| Compound | Space group | System | Theory | Remark | Transition level above valence band (+1/0) [eV] |
|---|---|---|---|---|---|
| calcium ferrite-type strontium scandate | - | chlorine-on-oxygen substitution (Cl_{O}) | ML-r2SCAN with HSE06 band edges | further charges may be stable | 4.94 |
| CsCuSiS3 | C2/m, monoclinic | sulfur antisite on the silicon site (S_{Si}) | ML-r2SCAN with HSE06 band edges | further charges may be stable | 0.53 |